## Ni3Fe2Ge3 (P63/mcm)
ML-r2SCAN meta-GGA results
unscreened plasma frequency: 2.60 eV